ML-DFT-r2SCAN predicts that Mg2InSn (space group P4/mmm, #123) has an abs. cross section per particle volume (small sphere in water, 700–1350 nm) of 3.2 μm²/μm³.